Machine-learning estimates, not calculations

Calculations on the Y_Hf substitutional defect as a nearest neighbour of substitutional Na on the Hf site in monoclinic HfO2 in P21/c with surrogate HSE06 yield a binding energy for Na_Hf(-1) + Y_Hf(-1) → Na_Hf–Y_Hf(-2) of 0.18 eV.